Properties predicted by machine learning for possibly hypothetical materials (not simulated directly)

[ML-r2SCAN] orthorhombic Na2LaGe in Cmcm, (110) surface plane: vacuum work function = 2.38 eV
[ML-r2SCAN and HSE06] tetragonal Ti6Sn7O26 in P-421m: static relative permittivity = 47.5